These calculated values have been blurred a little, so none is exact

diamond cubic Si (Fd-3m), C on Si's site next to Ge on Si's site by approximate HSE06 → binding energy (positive if they attract) (between neutral defects) -0.13 eV
Hf0.5Zr0.5O2 in hafnia's polar orthorhombic form, with Hf and Zr in alternate (001) planes, substitutional Y on the Zr site immediately neighbouring the N-on-O substitution by approximate HSE06 → complex binding energy for total charge -2 -0.57 eV
α-Al2O3 (R-3c), complex of a Ge atom occupying an Al site and substitutional Ti on the Al sublattice by approximate HSE06 (remark: some electrons of Ge_Al(-3) may be the host's own) → energy released by the reaction Ge_Al(-3) + Ti_Al(-1) → Ge_Al–Ti_Al(-4) -0.31 eV
monoclinic HfO2 (P21/c), Sn occupying one Hf site adjacent to the Zr_Hf substitutional defect by approximate HSE06 → binding energy (positive if they attract) (between neutral defects) 0.16 eV
4H-SiC, nitrogen in place of one carbon atom paired with a Si_C substitution by approximate HSE06 → binding energy with the Fermi level at the conduction band's bottom -0.24 eV
zircon, ZrSiO4, La on the Zr sublattice in the first coordination shell of substitutional Al on the Si site by approximate HSE06 → binding energy, neutral complex from neutral partners 0.37 eV
bulk 2H-WS2, carbon at a sulfur site next to tantalum replacing a tungsten atom by approximate HSE06 → binding energy (positive if they attract) (Fermi level at mid-gap) -0.58 eV
alpha-BeO, Li_Be-V_Be pair by approximate HSE06 (remark: Li_Be–v_Be can rearrange into a lower defect) → binding energy associated with Li_Be(-1) + v_Be(-2) → Li_Be–v_Be(-3) -1.1 eV
tetragonal SrTiO3, Sc on Ti's site next to Sc on Ti's site by approximate HSE06 (remark: sensitive to the host's soft mode; the perfect host can distort, which the reference lacks) → binding energy at E_F = the conduction band's bottom 0.05 eV
zinc-blende SiGe (F-43m), interstitial F next to interstitial H, an ordered alloy by approximate HSE06 (remark: F_i can rearrange into a lower defect) → neutral-state association energy 1.73 eV
rutile SnO2, In on the Sn sublattice adjacent to a single O vacancy by approximate HSE06 → neutral complex dissociation energy 2.82 eV
zinc-blende ZnSe (F-43m), Li occupying one Zn site paired with one Li atom in place of a host Zn atom at nearest-neighbour distance by approximate HSE06 → binding energy (positive if they attract) (Li_Zn(-1) + Li_Zn(-1) → Li_Zn–Li_Zn(-2)) -0.63 eV
beta-Si3N4, complex of substitutional Al on the Si sublattice and a missing N atom by approximate HSE06 → defect-pair binding energy for Al_Si(-1) + v_N(+1) → Al_Si–v_N(0) 1.44 eV
α-quartz SiO2, S replacing an O atom beside Al at a Si site by approximate HSE06 → pair binding energy at total charge 0 1.48 eV
wurtzite GaN (P63mc), complex of an empty Ga lattice site and the Si-on-Ga substitution at nearest-neighbour separation by approximate HSE06 → complex binding energy with E_F at mid-gap 1.24 eV
bixbyite Sc2O3, Mg at a site normally held by Sc in the first coordination shell of Zr on the Sc sublattice by approximate HSE06 → pair binding energy at total charge +1 0.03 eV